Estimated by a model fitted to DFT

{"compound": "Pnma Ir2Si(100) on Cmcm HfGe2(010)", "method": "estimated r²SCAN+rVV10", "work of separation [J/m²]": 4.82}
{"compound": "Pm-3m HoHg(110) on Pm-3m YPt3(110)", "method": "estimated r²SCAN+rVV10", "work of separation [J/m²]": 3.87}
{"compound": "Fm-3m Th(100) on R-3 BaSnF6(10-10)", "method": "estimated r²SCAN+rVV10", "remark": "this method failed a lab check: work of separation", "work of separation [J/m²]": 2.4}
{"compound": "P63/mmc Zr(10-11) on Pbcn Mo2C(111)", "method": "estimated r²SCAN+rVV10", "work of separation [J/m²]": 4.48}
{"compound": "AlInAs2(100) (P-4m2) [zincblende (110)] on top of HfO2(111) (P21/c)", "method": "estimated r²SCAN+rVV10", "work of separation [J/m²]": 1.26}
{"compound": "ZrTe(11-20) (P-6m2) on top of Gd3BiO3(001) (C2/m)", "method": "estimated r²SCAN+rVV10", "remark": "this method failed a lab check: work of separation", "work of separation [J/m²]": 1.49}
{"compound": "Cmcm TaB(001) on C2 Ni5Ge3(110)", "method": "estimated r²SCAN+rVV10", "work of separation [J/m²]": 4.31}
{"compound": "IrGe(001) (Pnma) on top of Co(0001) (P63/mmc)", "method": "estimated r²SCAN+rVV10", "work of separation [J/m²]": 3.26}
{"compound": "NbTe4(100) (P4/mcc) on top of Na(110) (Im-3m)", "method": "estimated r²SCAN+rVV10", "work of separation [J/m²]": 1.16}
{"compound": "Cr(100) (Im-3m) on top of WC(11-20) (P-6m2)", "method": "estimated r²SCAN+rVV10", "work of separation [J/m²]": 4.54}
{"compound": "Fm-3m DyH2(111) on Pm-3m LuMg(100)", "method": "estimated r²SCAN+rVV10", "work of separation [J/m²]": 1.52}
{"compound": "NaMgF3(101) (Pnma) on top of CdP2(100) (Pna21)", "method": "estimated r²SCAN+rVV10", "work of separation [J/m²]": 0.5}
{"compound": "P4/mmm FeNi(100) on P63/mcm Y5Ge3(10-10)", "method": "estimated r²SCAN+rVV10", "work of separation [J/m²]": 3.42}
{"compound": "Cr3Si(100) (Pm-3n) on top of La(111) (Fm-3m)", "method": "estimated r²SCAN+rVV10", "work of separation [J/m²]": 3.28}
{"compound": "Hf2Ge(112) (I4/mcm) on top of SrSb2O6(11-20) (P-31m)", "method": "estimated r²SCAN+rVV10", "remark": "this method failed a lab check: work of separation", "work of separation [J/m²]": 4.3}
{"compound": "P4/nmm LaOF(001) on P-3m1 La2O3(0001)", "method": "estimated r²SCAN+rVV10", "work of separation [J/m²]": 1.15}
{"compound": "Au(111) on top of Si-terminated V3Si(111)", "method": "estimated r²SCAN+rVV10", "remark": "this method has passed no lab check, and failed one on pairs that react", "work of separation [J/m²]": 2.89}
{"compound": "InBi(001) (P4/nmm) on top of Pt2Te3(0001) (R-3m)", "method": "estimated r²SCAN+rVV10", "work of separation [J/m²]": 0.36}
{"compound": "FeAl6(001) (Cmcm) on top of RbSmSe2(0001) (R-3m)", "method": "estimated r²SCAN+rVV10", "remark": "this method failed a lab check: work of separation", "work of separation [J/m²]": 0.28}
{"compound": "NbRh3(100) (Pm-3m) on top of SnO(001) (P4/nmm)", "method": "estimated r²SCAN+rVV10", "remark": "this method failed a lab check: work of separation", "work of separation [J/m²]": 2.49}
{"compound": "PaIr3(100) (Pm-3m) on top of HfSi2(010) (Cmcm)", "method": "estimated r²SCAN+rVV10", "work of separation [J/m²]": 5.74}
{"compound": "Fm-3m PaN(111) on Im-3m W(111)", "method": "estimated r²SCAN+rVV10", "work of separation [J/m²]": 4.15}
{"compound": "Pt(100) (Fm-3m) on top of Ni3Si(100) (Pm-3m)", "method": "estimated r²SCAN+rVV10", "work of separation [J/m²]": 5.03}
{"compound": "LiPd(10-11) (P-6m2) on top of Hf(10-10) (P63/mmc)", "method": "estimated r²SCAN+rVV10", "work of separation [J/m²]": 3.16}